Estimated by a model fitted to DFT

Within ML-predicted r²SCAN+rVV10, a TaS₂ (0001)/Ca₃GeO (110) junction (remark: this method failed a lab check: work of separation) is found to have a work of separation of 1.75 J/m².

a NiPS₃ (001)/CaI₂ (0001) junction was studied in ML-predicted r²SCAN+rVV10, where its work of separation equals 0.19 J/m².

a MnIr (101)/Cu (110) junction was studied in ML-predicted r²SCAN+rVV10, where its work of separation equals 3.31 J/m².

a BaAg₅ (101̄0)/Ti₂N (110) junction was studied in ML-predicted r²SCAN+rVV10, where its work of separation equals 2.73 J/m².

Within ML-predicted r²SCAN+rVV10, a RbHoO₂ (101̄4)/CaZnF₄ (112) junction is found to have a work of separation of 0.98 J/m².

an YGa₂ (0001)/V₂MoO₈ (010) junction was studied in ML-predicted r²SCAN+rVV10 (remark: this method failed a lab check: work of separation), where its work of separation equals 5.28 J/m².

an Ir₂Si (010)/MoSi₂ (101) junction was studied in ML-predicted r²SCAN+rVV10, where its work of separation equals 4.16 J/m².

Within ML-predicted r²SCAN+rVV10, a TmAu (100)/Y₂Ti₂O₇ (100) junction (remark: this method failed a lab check: work of separation) is found to have a work of separation of 2.13 J/m².

a K₂PdCl₆ (111)/YCuS₂ (001) junction was studied in ML-predicted r²SCAN+rVV10, where its work of separation equals 0.31 J/m².

Within ML-predicted r²SCAN+rVV10, Cc Cu2SnS3(010) on Pa-3 SrN2O6(110) is found to have a work of separation of 0.43 J/m².

a K₂S₃ (100)/LiTa₃O₈ (110) junction was studied in ML-predicted r²SCAN+rVV10, where its work of separation equals 0.56 J/m².

Within ML-predicted r²SCAN+rVV10, a MnPt (110)/TiO₂ (110) (P4₂/mnm) junction (remark: this method failed a lab check: work of separation) is found to have a work of separation of 1.44 J/m².

an YAg (111)/cubic GaN (110) junction was studied in ML-predicted r²SCAN+rVV10 (remark: this method failed a lab check: work of separation), where its work of separation equals 2.74 J/m².

Within ML-predicted r²SCAN+rVV10, a K₂S (110)/TiO₂ (112) (I4₁/amd) junction is found to have a work of separation of 0.46 J/m².

Within ML-predicted r²SCAN+rVV10, an InBi (001)/Ti₃Al (0001) junction is found to have a work of separation of 1.92 J/m².

a tetragonal YSi₂ (001)/ZnSe₂ (100) junction was studied in ML-predicted r²SCAN+rVV10 (remark: this method failed a lab check: work of separation), where its work of separation equals 1.76 J/m².

Within ML-predicted r²SCAN+rVV10, a Pd₄Se (110)/AgInSe₂ (101) junction (remark: this method failed a lab check: work of separation) is found to have a work of separation of 1.92 J/m².

Within ML-predicted r²SCAN+rVV10, P63/mmc WSe2(0001) on I4/mmm SnF4(001) is found to have a work of separation of 0.2 J/m².

Within ML-predicted r²SCAN+rVV10, a La₂BiO₂ (101)/CoGe (110) junction is found to have a work of separation of 1.67 J/m².

an IrO₂ (101)/Rh₂P (111) junction was studied in ML-predicted r²SCAN+rVV10, where its work of separation equals 2.15 J/m².

Within ML-predicted r²SCAN+rVV10, an Y₃Ge₄ (001)/Mo (110) junction is found to have a work of separation of 3.26 J/m².

a Ca (110)/BaGeO₃ (001) junction was studied in ML-predicted r²SCAN+rVV10 (remark: this method failed a lab check: work of separation), where its work of separation equals 1.02 J/m².

a Cu₂ZnSnS₄ (100)/Cs₂S₃ (010) junction was studied in ML-predicted r²SCAN+rVV10, where its work of separation equals 0.28 J/m².

Within ML-predicted r²SCAN+rVV10, R-3m PtCoO2(0001) on Im-3m W(110) is found to have a work of separation of 7.12 J/m².